Estimated by a model fitted to DFT

{"formula": "Ac(100) (Fm-3m)/CaF2(110) (Fm-3m)", "xc": "surrogate r2SCAN+rVV10", "remark": "this method failed a lab check: work of separation", "work of separation [J/m^2]": 0.67}
{"formula": "RuO2(100) (P42/mnm)/GdGaO3(001) (Pnma)", "xc": "surrogate r2SCAN+rVV10", "remark": "this method failed a lab check: work of separation", "work of separation [J/m^2]": 2.85}
{"formula": "NdGaO3(001) (Pnma)/TlBr(110) (Pm-3m)", "xc": "surrogate r2SCAN+rVV10", "work of separation [J/m^2]": 0.95}
{"formula": "CdSe(0001)B (P63mc)/CaI2(0001) (P-3m1)", "xc": "surrogate r2SCAN+rVV10", "work of separation [J/m^2]": 0.26}
{"formula": "VRh3(111) (Pm-3m)/Sc3InN(111) (Pm-3m)", "xc": "surrogate r2SCAN+rVV10", "work of separation [J/m^2]": 4.29}
{"formula": "P4/mmm BaNb4O6(100) on Pnma MoGe2(001)", "xc": "surrogate r2SCAN+rVV10", "work of separation [J/m^2]": 2.97}
{"formula": "Fm-3m Rh2P(100) on Im-3m Ir3Ge7(100)", "xc": "surrogate r2SCAN+rVV10", "work of separation [J/m^2]": 4.04}
{"formula": "I4/mcm Hf2Si(101) on Fm-3m Co(110)", "xc": "surrogate r2SCAN+rVV10", "work of separation [J/m^2]": 4.06}
{"formula": "NiGe(101) (Pnma)/NiTe2(0001) (P-3m1)", "xc": "surrogate r2SCAN+rVV10", "work of separation [J/m^2]": 1.48}
{"formula": "TaNi3(010) (Pmmn)/CaMg2Sb2(0001) (P-3m1)", "xc": "surrogate r2SCAN+rVV10", "remark": "this method failed a lab check: work of separation", "work of separation [J/m^2]": 2.59}
{"formula": "Ca-terminated CaZrO3(010) covered by Au(111)", "xc": "surrogate r2SCAN+rVV10", "remark": "this method failed a lab check: a work of adhesion's change between two substrates", "work of separation [J/m^2]": 0.96}
{"formula": "Mo5Si3(110) (I4/mcm)/YOF(0001) (R-3m)", "xc": "surrogate r2SCAN+rVV10", "remark": "this method failed a lab check: work of separation", "work of separation [J/m^2]": 0.73}
{"formula": "Pd2B(010) (Pnnm)/Ni3Sn4(100) (C2/m)", "xc": "surrogate r2SCAN+rVV10", "work of separation [J/m^2]": 2.82}
{"formula": "MoSi2(101) (I4/mmm)/LiTaO3(11-20) (R3c)", "xc": "surrogate r2SCAN+rVV10", "remark": "this method failed a lab check: work of separation", "work of separation [J/m^2]": 1.42}
{"formula": "ScAl3(110) (Pm-3m)/WSe2(0001) (P63/mmc)", "xc": "surrogate r2SCAN+rVV10", "remark": "this method failed a lab check: work of separation", "work of separation [J/m^2]": 0.64}
{"formula": "R-3m Al4C3(0001) on P4/mbm RbAlF4(100)", "xc": "surrogate r2SCAN+rVV10", "work of separation [J/m^2]": 0.49}
{"formula": "Im-3m Cr(110) on Pm-3n W(111)", "xc": "surrogate r2SCAN+rVV10", "work of separation [J/m^2]": 4.7}
{"formula": "Pm-3m Ti3InN(100) on P63/mmc TiSe(10-10)", "xc": "surrogate r2SCAN+rVV10", "work of separation [J/m^2]": 2.09}
{"formula": "TaO2(110) (P42/mnm)/NbC(100) (Fm-3m)", "xc": "surrogate r2SCAN+rVV10", "work of separation [J/m^2]": 1.11}
{"formula": "Mg(0001) (P63/mmc)/Ba3As2O8(0001) (R-3m)", "xc": "surrogate r2SCAN+rVV10", "remark": "this method failed a lab check: work of separation", "work of separation [J/m^2]": 0.35}
{"formula": "Pnnm PtGe2(110) on P4/mmm Sr2Nb5O9(001)", "xc": "surrogate r2SCAN+rVV10", "work of separation [J/m^2]": 1.22}
{"formula": "ScPt(110) (Pm-3m)/Zr5Te4(110) (I4/m)", "xc": "surrogate r2SCAN+rVV10", "work of separation [J/m^2]": 1.4}
{"formula": "Amm2 BaTiO3(010) on Fdd2 Sr3As4(010)", "xc": "surrogate r2SCAN+rVV10", "work of separation [J/m^2]": 0.96}
{"formula": "Zr2Ni(101) (I4/mcm)/TaRu(111) (P4/mmm)", "xc": "surrogate r2SCAN+rVV10", "work of separation [J/m^2]": 4.61}